| Crystal | Method | Remark | Density [g cm⁻³] |
|---|---|---|---|
| La20.6Zr16.2O63.2 glass | ML-r2SCAN+rVV10 | a learned potential made the glass | 5.92 |
| Zn15.2Sn9.5Ga8.6In7.8O58.8 glass | ML-r2SCAN+rVV10 | a learned potential made the glass | 6.11 |
| tin indium gallium oxide glass (In/(Sn+In+Ga) = 0.34, Ga/(Sn+In+Ga) = 0.11) | ML-r2SCAN+rVV10 | a learned potential made the glass | 6.59 |
| amorphous Si56Al36Y8 oxynitride with 39% N | ML-r2SCAN+rVV10 | a learned potential made the glass | 3.12 |
| Al24.8P7.4Lu4.8O63 glass | ML-r2SCAN+rVV10 | a learned potential made the glass | 3.82 |
| Si14.6Al13.9Hf7.1O64.3 glass | ML-r2SCAN+rVV10 | a learned potential made the glass | 4.05 |
| Hf19.7Al9.5Mg8.7O62.2 glass | ML-r2SCAN+rVV10 | a learned potential made the glass | 7.06 |
| Si23.1Al13O60N3.8 glass | ML-r2SCAN+rVV10 | a learned potential made the glass | 2.50 |
| barium-antimony-selenium glass (26 at.% Ba, 26 at.% Sb and 48 at.% Se) | ML-r2SCAN+rVV10 | a learned potential made the glass | 5.26 |
| amorphous La61Y39 oxynitride with 82% N | ML-r2SCAN+rVV10 | a learned potential made the glass | 5.73 |
| Lu17Hf16.6Si2.5O63.8 glass | ML-r2SCAN+rVV10 | a learned potential made the glass | 8.91 |
| Ge10.5W10.2Si4.7Nb3.8O70.7 glass | ML-r2SCAN+rVV10 | a learned potential made the glass | 4.15 |
| cobalt-boron-phosphorus glass (18 at.% Co, 19 at.% B and 63 at.% P) | ML-DFT-r2SCAN | a learned potential made the glass | 4.30 |
| Al27.3Hf6.8Si3.8O62.1 glass | ML-r2SCAN+rVV10 | a learned potential made the glass | 4.51 |
| Hf15.8Si10.7Sr10.3O63.2 glass | ML-r2SCAN+rVV10 | a learned potential made the glass | 5.90 |
| amorphous Zr56Li44 oxide | ML-r2SCAN+rVV10 | a learned potential made the glass | 4.56 |
| amorphous Zr92Lu8 oxide | ML-r2SCAN+rVV10 | a learned potential made the glass | 5.82 |
| germanium-selenium-sulfur glass (21 at.% Ge, 37 at.% Se and 42 at.% S) | ML-r2SCAN+rVV10 | a learned potential made the glass | 3.27 |
| Al16.1W10.8Ta4.7O68.4 glass | ML-r2SCAN+rVV10 | a learned potential made the glass | 5.13 |
| Hf21.1Sc7.3Zr6.2O65.5 glass | ML-r2SCAN+rVV10 | a learned potential made the glass | 7.76 |
| amorphous Si53Y47 oxide | ML-r2SCAN+rVV10 | a learned potential made the glass | 3.83 |
| Hf30.1Sr4.9O65 glass | ML-r2SCAN+rVV10 | a learned potential made the glass | 8.72 |
| iron-titanium-hafnium-boron glass (83 at.% Fe, 5 at.% Ti, 5 at.% Hf and 7 at.% B) | ML-DFT-r2SCAN | a learned potential made the glass | 7.97 |
| germanium-silicon-tellurium-sulfur glass (22 at.% Ge, 10 at.% Si, 20 at.% Te and 48 at.% S) | ML-r2SCAN+rVV10 | a learned potential made the glass | 3.35 |
| germanium-tellurium-sulfur glass (17 at.% Ge, 55 at.% Te and 28 at.% S) | ML-r2SCAN+rVV10 | a learned potential made the glass | 4.65 |
| gold-silicon-phosphorus glass (11 at.% Au, 72 at.% Si and 17 at.% P) | ML-DFT-r2SCAN | a learned potential made the glass | 4.53 |
| Ta20Ba15.1O65 glass | ML-r2SCAN+rVV10 | a learned potential made the glass | 6.72 |
| Ti$_{0.69}$Nb$_{0.26}$B$_{0.05}$O$_{2.1}$ glass | ML-r2SCAN+rVV10 | a learned potential made the glass | 4.06 |
| barium-tellurium-selenium glass (10 at.% Ba, 83 at.% Te and 7 at.% Se) | ML-r2SCAN+rVV10 | a learned potential made the glass | 5.65 |
| amorphous Ge14Te25S43Se18 | ML-r2SCAN+rVV10 | a learned potential made the glass | 3.86 |
| aluminum-copper glass (69 at.% Al and 31 at.% Cu) | ML-DFT-r2SCAN | a learned potential made the glass | 4.37 |
| Ta24Y6.4O69.6 glass | ML-r2SCAN+rVV10 | a learned potential made the glass | 7.32 |